K2AgIrCl6 in Fm-3m / ML-HSE / predicted lowest direct bandgap including spin-orbit interaction: 2.3 eV
BaPt₂Al₄ in P4₂/mnm / ML-r²SCAN / density of states at the Fermi energy: 0.37 per eV per atom